Bi2 Cs1 Pd2 in C2/m, Bi and Pd on each other's sites, charge: 0; ML-r2SCAN+rVV10; antisite pair formation energy (nearby sites): 1.70 eV
Ba2 Lu1 Mn3 O6 in P4/mmm, Ba and Lu on each other's sites, charge: 0; ML-r2SCAN; antisite pair formation energy (nearby sites): 2.61 eV
Ga2 Y1 in Cmcm, Ga and Y on each other's sites, charge: 0; ML-r2SCAN; antisite pair formation energy (nearby sites): 3.42 eV
ordered Mg$_{0.75}$Zn$_{0.25}$Sb in P2$_1$, Zn and Sb on each other's sites, charge: 0; ML-r2SCAN+rVV10; antisite pair formation energy (nearby sites): 1.69 eV
Na4 O4 Ti1 in P$\bar{1}$, Na and Ti on each other's sites, charge: 0; ML-r2SCAN; antisite pair formation energy (nearby sites): 2.55 eV
Ni4 Pt3 Y1 in Cmcm, Pt and Ni on each other's sites, charge: 0; ML-r2SCAN; antisite pair formation energy (nearby sites): 0.24 eV
DyCoSi in Pnma, Si and Co on each other's sites, charge: 0; ML-r2SCAN; antisite pair formation energy (nearby sites): 1.97 eV
Y23Al9Fe2 in Cm, Al and Y on each other's sites, charge: 0; ML-r2SCAN; antisite pair formation energy (nearby sites): 1.10 eV
Ce3CrSb8 in Cmce, Sb and Ce on each other's sites, charge: 0; ML-r2SCAN; antisite pair formation energy (nearby sites): 2.61 eV
Cu4 Mn1 Sn1 in F$\bar{4}$3m, Sn and Cu on each other's sites, charge: 0; ML-r2SCAN; antisite pair formation energy (nearby sites): 1.48 eV
La1 Si2 Sn1 in P$\bar{3}$m1, Sn and Si on each other's sites, charge: 0; ML-r2SCAN; antisite pair formation energy (nearby sites): 0.36 eV
C4 Hf1 Rh3 in Pm$\bar{3}$m, Hf and Rh on each other's sites, charge: 0; ML-r2SCAN; antisite pair formation energy (nearby sites): 0.78 eV